Estimates only: a machine-learned model predicted what each named method would give, and no value below is a calculation or measurement. Some random noise has been added.

For a single vanadium interstitial at an interface site in the ScIr/silicon(111) stack (remark: an idealized interface), the interface segregation energy expected from estimated r2SCAN meta-GGA is -2.2 eV.
If estimated r2SCAN meta-GGA is used for a substitutional Zn atom placed at the yttrium monosilicide (CrB type)-on-germanium(100) interface (remark: an idealized interface), the resulting dopant segregation energy (positive if the dopant prefers the semiconductor interior to every interface site) is -1.3 eV.
Modelling the Pt₂Ge/silicon(100) interface with the Nb interstitial (remark: an idealized interface) with estimated r2SCAN meta-GGA, one finds that the segregation energy (negative when the best interface site is more stable than a site inside the semiconductor) is about -3.0 eV.
For Zn occupying one Si site at the buried interface of a-Hf₀.₆Mg₀.₄O₁.₆-covered silicon(100) (remark: an idealized interface; a learned potential made the glass), the estimated r2SCAN meta-GGA interface segregation energy (referenced to the dopant inside the semiconductor, negative if the best interface site attracts it) is -0.3 eV.
Note that the estimated r2SCAN meta-GGA segregation energy (dopant energy at the best interface site minus that inside the semiconductor) for a substitutional S atom located at the SiGe(110)/tantalum disilicide boundary (remark: an idealized interface) is about -3.1 eV.
The predicted energy of segregation (dopant at the optimal interface site minus dopant in the semiconductor) for a substitutional Bi atom placed at the molybdenum (bcc)-on-SiGe(100) interface (remark: an idealized interface), using estimated r2SCAN meta-GGA, is -1.20 eV.
Based on estimated r2SCAN meta-GGA, the interfacial dopant segregation energy for one Ga atom in place of a host Ge atom where PdIn meets germanium(100) (remark: an idealized interface) is estimated at -0.49 eV.
The interface segregation energy obtained with estimated r2SCAN meta-GGA for the Nb₃Rh (relaxed from COD 1538197)/SiGe(110) interface with the Ni interstitial (remark: an idealized interface) is -2.8 eV.
According to estimated r2SCAN meta-GGA, the dopant segregation energy (best interface site relative to the semiconductor interior, negative if the interface is preferred) for Ti at an interstitial site at the interface of silicon(100) with an overlayer of niobium trialuminide (D022) (remark: an idealized interface) equals -2.1 eV.
The estimated r2SCAN meta-GGA dopant segregation energy (best interface site relative to the semiconductor interior, negative if the interface is preferred) for a single Zr interstitial located at the silicon(100)/tantalum digermanide (CrSi2 type) boundary (remark: an idealized interface) is -1.51 eV.
Estimated dopant segregation energy (positive if the dopant prefers the semiconductor interior to every interface site) for interstitial Co at the a-AlO₁.₂₉N₀.₁₄/silicon(100) interface (remark: an idealized interface; a learned potential made the glass) (estimated r2SCAN meta-GGA): -0.2 eV.
